Surrogate-model predictions

Be(0001) on a La-terminated La2SiO5(010) substrate / ML-predicted r2SCAN+rVV10 (remark: this method failed a lab check: a work of adhesion's change between two substrates) / work of separation 0.9 J/m²
Ir3Ge7(110)/CoGa(110) stack / ML-predicted r2SCAN+rVV10 / work of separation 2.8 J/m²
Ba3P4(110)/AgAlSe2(101) stack / ML-predicted r2SCAN+rVV10 / work of separation 0.9 J/m²
Hf5Te4(110)/TiAl3(001) stack / ML-predicted r2SCAN+rVV10 / work of separation 1.9 J/m²
CuBr(110)/Na2HgO2(110) stack / ML-predicted r2SCAN+rVV10 / work of separation 0.4 J/m²
Mo3Ge(111)/MgSiAs2(100) stack / ML-predicted r2SCAN+rVV10 (remark: this method failed a lab check: work of separation) / work of separation 3.1 J/m²
LaMg2(100)/SrSn(001) stack / ML-predicted r2SCAN+rVV10 / work of separation 1.3 J/m²
TaB(010)/Dy(10-10) stack / ML-predicted r2SCAN+rVV10 / work of separation 3.7 J/m²
Pd7Se4(010)/NiSi(001) stack / ML-predicted r2SCAN+rVV10 / work of separation 2.8 J/m²
Pd2Si(11-21)/YPt2(111) stack / ML-predicted r2SCAN+rVV10 / work of separation 3.3 J/m²
P4/mbm V3B2(201) on Cmcm CaAg(001) / ML-predicted r2SCAN+rVV10 / work of separation 2.3 J/m²
SnSb2Te4(0001)/KLuS2(10-14) stack / ML-predicted r2SCAN+rVV10 / work of separation 0.4 J/m²